Estimates for ideal, clean interfaces

## Pnnm PtO2(100) on P-4m2 Si3Ge(112) [diamond structure (110)]
surrogate r²SCAN+rVV10 results
work of separation: 4.2 J/m^2

## cubic RhSi(100)/tetragonal Nb3Si(100)
surrogate r²SCAN+rVV10 results
work of separation: 3.7 J/m^2

## monoclinic LaNbO4(110)/cubic Ge(111)
surrogate r²SCAN+rVV10 results
work of separation: 0.83 J/m^2

## CrB-type NiB(110)/orthorhombic perovskite SrNbO3(100)
surrogate r²SCAN+rVV10 results
work of separation: 2.99 J/m^2

## hexagonal Si3N4(10-10)/antifluorite K2Te(111)
surrogate r²SCAN+rVV10 results
work of separation: 1.26 J/m^2

## cubic BAs(100)/cubic RuSi(100)
surrogate r²SCAN+rVV10 results
work of separation: 3.29 J/m^2

## face-centered cubic Au(111)/cubic La(111)
surrogate r²SCAN+rVV10 results
work of separation: 2.93 J/m^2

## cubic SrTe(100)/trigonal TiS2(0001)
surrogate r²SCAN+rVV10 results
work of separation: 0.44 J/m^2

## monoclinic Nb2Se3(10-1)/B1 NdSb(100)
surrogate r²SCAN+rVV10 results
work of separation: 0.66 J/m^2

## hexagonal AuSn(10-11)/hexagonal ScTe(10-10)
surrogate r²SCAN+rVV10 results
work of separation: 0.78 J/m^2

## hexagonal TiB2(10-12)/tetragonal NbTe4(100)
surrogate r²SCAN+rVV10 results
work of separation: 1.86 J/m^2

## RuAl(110)/Al-terminated Nb2AlC(0001) (211 MAX type) interface
surrogate r²SCAN+rVV10 results
remark: this method has passed no lab check, and failed one on pairs that react
work of separation: 4.25 J/m^2

## face-centered cubic Pb(100)/hexagonal MoN(10-10)
surrogate r²SCAN+rVV10 results
work of separation: 1.29 J/m^2

## I41md NbP(101) on Fm-3m ErSb(100)
surrogate r²SCAN+rVV10 results
work of separation: 1.82 J/m^2

## orthorhombic PtGe2(010)/fcc Cu(111)
surrogate r²SCAN+rVV10 results
work of separation: 2.38 J/m^2

## P63/mmc Cd(10-10) on F-43m InP(110)
surrogate r²SCAN+rVV10 results
remark: this method failed a lab check: work of separation
work of separation: 0.82 J/m^2